Crystal & Functional & n-type Schottky barrier [eV] \\
\hline
Ir(001)/Sr2TiO4(001) & ML-r2SCAN+rVV10 with HSE06 band edges & 0.7 \\
Ba(110)/ZnO(10−10) & ML-r2SCAN+rVV10 with HSE06 band edges & -0.5 \\
CuAu(101)/ZnAl2O4(001) & ML-r2SCAN+rVV10 with HSE06 band edges & 2.8 \\
Ru(0001)/BeO(11−20) & ML-r2SCAN+rVV10 with HSE06 band edges & 5.3 \\
Mo(110) on LiYF4(112) (scheelite structure) & ML-r2SCAN+rVV10 with HSE06 band edges & 3.7 \\
Bi(0001)/Al2SiO5(101) & ML-r2SCAN+rVV10 with HSE06 band edges & 2.7 \\
Sn(100)/GaN(10−10) & ML-r2SCAN+rVV10 with HSE06 band edges & 1.1 \\
Sr(111)/HfSiO4(101) & ML-r2SCAN+rVV10 with HSE06 band edges & 2.1 \\
V(110) on WO3(−101) (monoclinic tungsten trioxide structure) & ML-r2SCAN+rVV10 with HSE06 band edges & -0.1 \\
Ir(111)/corundum-structured Ga2O3(01−12) & ML-r2SCAN+rVV10 with HSE06 band edges & 1.7 \\
Ag(111) on PbWO4(001) (scheelite structure) & ML-r2SCAN+rVV10 with HSE06 band edges & 1.2 \\
Re(0001) on BeAl2O4(101) (olivine structure) & ML-r2SCAN+rVV10 with HSE06 band edges & 4.5 \\
Ru(0001)/GaN(10−10) & ML-r2SCAN+rVV10 with HSE06 band edges & 1.5 \\
Tl(0001)/Nb2O5(111) & ML-r2SCAN+rVV10 with HSE06 band edges & 0.5 \\
Ba(110)/MgF2(100) & ML-r2SCAN+rVV10 with HSE06 band edges & 1.1 \\
Ni(111)/Mg2SiO4(100) & ML-r2SCAN+rVV10 with HSE06 band edges & 3.6 \\
Re(0001)/CaO(001) & ML-r2SCAN+rVV10 with HSE06 band edges & 2.5 \\
CuPd(110)/LiF(001) & ML-r2SCAN+rVV10 with HSE06 band edges & 6.4 \\
Pd(111)/CaWO4(112) & ML-r2SCAN+rVV10 with HSE06 band edges & 2.0 \\
Mo(110) on Pb-ended PbTiO3(100) (tetragonal perovskite structure) & ML-r2SCAN+rVV10 with HSE06 band edges & 0.7 \\
Ta(110) on LiGaO2(100) (β-NaFeO2 structure) & ML-r2SCAN+rVV10 with HSE06 band edges & 0.9 \\
Ni(001) on BN(0001) (layered boron nitride structure) & ML-r2SCAN+rVV10 with HSE06 band edges & 2.8 \\
Bi(0001)/La-terminated La2SiO5(010) & ML-r2SCAN+rVV10 with HSE06 band edges & 2.9 \\
Li(110)/Zr-terminated SrZrO3(101) & ML-r2SCAN+rVV10 with HSE06 band edges & 0.6 \\
Ta(110)/WO3(−101) & ML-r2SCAN+rVV10 with HSE06 band edges & -0.1 \\
CuZn(110)/SrF2(111) & ML-r2SCAN+rVV10 with HSE06 band edges & 3.6 \\
TiN(001) on GaPO4(01−12) (berlinite structure) & ML-r2SCAN+rVV10 with HSE06 band edges & 1.8 \\
Ru(0001)/Ti-terminated PbTiO3(100) & ML-r2SCAN+rVV10 with HSE06 band edges & 0.8 \\
Cu3Au(111) on TiO2(110) (brookite structure) & ML-r2SCAN+rVV10 with HSE06 band edges & 0.4 \\
Zr(0001)/rutile-structured TiO2(110) & ML-r2SCAN+rVV10 with HSE06 band edges & 0.3 \\
Al(001)/polar orthorhombic hafnia-structured ZrO2(210) & ML-r2SCAN+rVV10 with HSE06 band edges & 1.3 \\
Rh(001)/Li2SiO3(100) & ML-r2SCAN+rVV10 with HSE06 band edges & 3.4 \\